Estimated by a model fitted to DFT

Compound	Symmetry	System	Theory	Remark	Result
4H-SiC	P63mc	Ag on Si's site next to Sc on Si's site	ML-HSE06	shallow levels aren't counted	CBM-referenced depth of ε(+1/0) 3.08 eV
monoclinic HfO2	-	As_O substitutional defect as a nearest neighbour of Ca at a site normally held by Hf	ML-predicted HSE06	shallow levels aren't counted	-1/-2 thermodynamic level (from VBM) 3.1 eV
bulk hexagonal BN	-	N substituting for B with an interstitial Ni atom as its nearest neighbour	ML-estimated HSE06	-	neutral-state association energy 2 eV
α-quartz SiO2	-	K interstitial and a single Sr atom replacing Si on neighbouring sites	ML-predicted HSE06	-	binding energy of the 0 complex 1.99 eV
α-Al2O3	-	nearest-neighbor pair of a Cu interstitial and a Cl_O substitution	ML-HSE06	-	binding energy of the complex formed via Cl_O(+1) + Cu_i(+2) → Cl_O–Cu_i(+3) -0.49 eV
tetragonal ZrO2	-	Ti(i) in the +2 charge state	estimated r2SCAN	-	long-range migration barrier 1.91 eV
GeO2	P3121	vanadium migration by the interstitial mechanism, α-quartz, charge +5	surrogate HSE	-	migration barrier 1.19 eV
CaF2	Fm-3m	substitutional Ni on the Ca site directly beside the Ca monovacancy	estimated HSE06	-	binding energy (positive if they attract) (Fermi level at mid-gap) 0.33 eV
cubic GaSb	-	H_i defect adjacent to one Sc atom in place of a host Ga atom	estimated HSE06	shallow levels aren't counted	ε(+1/-1) above the valence band maximum 0.47 eV
wurtzite GaN	-	first-neighbour pair formed by the Sb_Ga substitutional defect and Ge on the Ga sublattice	ML-estimated HSE06	-	binding energy of the complex formed via Ge_Ga(+1) + Sb_Ga(+2) + e⁻ → Ge_Ga–Sb_Ga(+2) -0.62 eV
bixbyite In2O3	Ia-3	Mn_i-Mn_i pair	surrogate HSE06	-	binding energy (attraction positive) for Mn_i(0) + Mn_i(+1) → Mn_i–Mn_i(+1) 0.75 eV
c-Si	-	Sc on Si's site next to interstitial Cr	surrogate HSE06	-	binding energy, neutral complex from neutral partners 1.77 eV